Estimated by a model fitted to DFT

According to ML-estimated r2SCAN+rVV10, the cubic ScPd3(100)/cubic BaSnO3(100) interface (remark: this method failed a lab check: work of separation) has a W_sep of 2.76 J/m2.

At the ML-estimated r2SCAN+rVV10 level, the tetragonal Zr2Ni(101)/cubic Fe(110) interface shows a W_sep of 3.88 J/m2.